Estimates, from a fitted model

# ML-estimated refractive index; ML-estimated characteristic Debye temperature [kelvin]; ML-estimated volume per atom [Å³ per atom]; ML-estimated hardness [GPa]; ML-estimated band-gap energy [eV]
ClFLi6O8S2 = 1.48 460 11.90 1.9 7.75
Na2AlH4O4F = 1.45 460 10.06 2.4 6.72
Te18O49 = 2.11 410 12.48 9 3.04
CaF2(H2O)2 = 1.45 410 9.33 1.5 8.40
NaEr(MoO4)2 = 1.98 340 13.32 4.1 3.81
InTlO2 = 2.47 240 15.90 3.0 2.38
CuH4N2Cl2 = 1.77 260 12.22 1.1 2.91
Na2NiF4 = 1.38 450 11.99 1.9 5.51